Rough figures, taken from calculations and perturbed at random

approximate HSE06 predicts that the In_Hf-Cu_i pair in monoclinic HfO2 (remark: the host may rearrange around In_Hf–Cu_i(-3); some electrons of In_Hf–Cu_i(-3) may be the host's own; a lower state of In_Hf–Cu_i(-3) may be missing) has a binding energy (positive if they attract) (In_Hf(-1) + Cu_i(-1) + e⁻ → In_Hf–Cu_i(-3)) of 0.59 eV.